Estimated by a model fitted to DFT

crystal; system; functional; activation energy for migration [eV]
TiC; Pd_C bound to a nearest-neighbour C vacancy, rock-salt; ML-predicted r2SCAN; 4.57